# Surrogate-model predictions for possibly hypothetical materials (not first-principles results)

Task: estimate the ML-r2SCAN+rVV10 result for NaGe₃AsP₂(102) surface in Pmc2₁.
Answer: ionization potential 4.66 eV

Task: estimate the ML-r2SCAN result for PdCa₂H₄(010) surface in Pnma.
Answer: ionization potential 4.00 eV

Q: What does ML-r2SCAN+rVV10 give for the (11-1) surface of In4Ge3O12 in P-1?
A: The ionization potential is 7.33 eV.

Task: estimate the ML-r2SCAN+rVV10 result for Au₂Rb₄BrCl(100) surface in P2/m.
Answer: ionization potential 5.13 eV

Q: What does ML-r2SCAN give for Ta₃O₇F(130) surface in Cmm2?
A: The ionization potential is 7.29 eV.

Task: estimate the ML-r2SCAN+U result for Ni₂O₅Se(001) surface in C2/m.
Answer: ionization potential 7.35 eV

Q: What does ML-r2SCAN give for SrNaP(201) surface in Pnma?
A: The ionization potential is 2.91 eV.

Task: estimate the ML-r2SCAN result for polonium dioxide(001) surface in Pnma.
Answer: ionization potential 6.00 eV